Estimated by a model fitted to DFT

compound, symmetry, case, theory, remark, result
InGaZnO4, P2/m, "Na on In's site next to Zr on Ga's site, an ordered alloy", ML-estimated HSE06, shallow levels aren't counted, transition level above valence band (0/-1) 0.62 eV
alpha-quartz silicon(IV) oxide, "P3_221, #154", sodium–sodium complex (Na_{i}–Na_{Si}), ML-HSE06, -, binding energy (positive if they attract) (Na_Si(0) + Na_i(+1) → Na_Si–Na_i(+1)) 1.4 eV